Approximate values from a learned model for materials that may not exist.

CeLuPaO6 (space group Imm2) by ML-DFT-r2SCAN -> cohesive energy 7.40 eV/atom
Mg8Ir4B (space group Fd-3m) by ML-DFT-r2SCAN -> Young's modulus 103 GPa
Sr3CFe2O8 (space group P-3m1) by ML-r2SCAN+U shifted to the HSE06 gap -> onset of direct absorption at 10 per μm 4.19 eV
titanium ditelluride (0001) [P-3m1]/calcium fluoride (111) [Fm-3m] interface by ML-r2SCAN+rVV10 -> interface dipole 0.03 eV
V6Ge2IrRu7 (space group I-4m2) by ML-DFT-r2SCAN -> magnetisation 0.117 T
Zr2Ni7 (space group C2/m) by ML-DFT-r2SCAN -> longitudinal sound speed 5.92 km/s
Ca2HfPt4Sn3 (space group Cmme) by ML-DFT-r2SCAN -> states at the Fermi level 0.415 per eV per atom
ScBi2O4Br (space group P4/mmm) by ML-DFT-r2SCAN -> ionic permittivity 22.5
(101) AgZn2InTe4 surface (space group I-42m) by ML-r2SCAN+rVV10 -> predicted gap at face 1.05 eV
V2Pt3Rh3 (space group Pmmm) by ML-DFT-r2SCAN -> mean interband ε2 from 800 to 2500 nm 57.2
wurtzite-stannite Cu2ZnSiSe4, point defect N_Si, at the defect's most favorable μ limit by ML-r2SCAN with HSE06 band edges (remark: further charges may be stable) -> formation energy with Fermi level at valence band top (charge 0) 3.85 eV
CuPd(110)/calcium titanate (001) (orthorhombic perovskite structure) stack by ML-r2SCAN+rVV10 -> spacing 1.97 Å